compound & symmetry & method & vacuum work function [eV] \\
\hline
Rh2Fe7Zr3(10-14) & R-3m & ML-r2SCAN meta-GGA & 3.80 \\
AlTi8(110) & Cmcm & ML-r2SCAN meta-GGA & 3.72 \\